Estimated by a model fitted to DFT

compound & theory & remark & result \\
\hline
Immm Rb$_{2}$PtS$_{2}$(013) on a F$\bar{4}$3m AlAs(110) substrate & surrogate r²SCAN+rVV10 & - & work of separation per unit area 0.6 J/m^2 \\
Pm$\bar{3}$m ErMg(110) on a Pm$\bar{3}$m Ni$_{3}$Si(100) substrate & surrogate r²SCAN+rVV10 & - & work of separation per unit area 3.94 J/m^2 \\
Pnma IrGe(001) on a Fm$\bar{3}$m LiCl(100) substrate & surrogate r²SCAN+rVV10 & this method failed a lab check: work of separation & work of separation per unit area 0.37 J/m^2 \\
Au(001) in contact with rock salt-type ZrC(110) & surrogate r²SCAN+rVV10 & this method has passed no lab check, and failed one on pairs that react & interface separation energy 3.03 J/m^2 \\
Pmmn Ag$_{3}$Sn(100) on a P$\bar{3}$m1 CaO$_{2}$H$_{2}$(0001) substrate & surrogate r²SCAN+rVV10 & this method failed a lab check: work of separation & work of separation per unit area 0.35 J/m^2 \\
Fm-3m Ir(111) on Pm-3m MgAu(111) & surrogate r²SCAN+rVV10 & - & work of separation per unit area 3.07 J/m^2 \\
Fd$\bar{3}$m LuIr$_{2}$(110) on an I$\bar{4}$2d AgInTe$_{2}$(110) substrate & surrogate r²SCAN+rVV10 & this method failed a lab check: work of separation & work of separation per unit area 2.33 J/m^2 \\
I4/mmm K$_{2}$UO$_{4}$(001) on a Fm$\bar{3}$m Li$_{2}$Se(110) substrate & surrogate r²SCAN+rVV10 & - & work of separation per unit area 0.44 J/m^2 \\